Estimates for ideal, clean interfaces

estimated r²SCAN+rVV10 run on cubic ZnS (111)A grown on ZrS2 (0001) finished: work of separation = 0.17 J/m²
estimated r²SCAN+rVV10 run on Sn (100)/ZnTiO3 (10−14) (remark: this method failed a lab check: a work of adhesion's change between two substrates) finished: work of separation = 0.53 J/m²
estimated r²SCAN+rVV10 run on Fm-3m TiC(100) on Pm-3m ScAl3(100) finished: work of separation = 2.3 J/m²
estimated r²SCAN+rVV10 run on V3B4 (001) grown on CaZn2As2 (0001) (remark: this method failed a lab check: work of separation) finished: work of separation = 2.52 J/m²
estimated r²SCAN+rVV10 run on Pm-3m PaIr3(100) on P42/nmc HfO2(001) (remark: this method failed a lab check: work of separation) finished: work of separation = 1.84 J/m²
estimated r²SCAN+rVV10 run on Pd (100) grown on Ni3Se2 (10-11) finished: work of separation = 2.35 J/m²
estimated r²SCAN+rVV10 run on Bi (0001) grown on PbTe (111) (remark: this method failed a lab check: work of separation) finished: work of separation = 0.43 J/m²
estimated r²SCAN+rVV10 run on Sr (001)/B-terminated HfB2 (0001) (remark: this method has passed no lab check, and failed one on pairs that react) finished: work of separation = 2.97 J/m²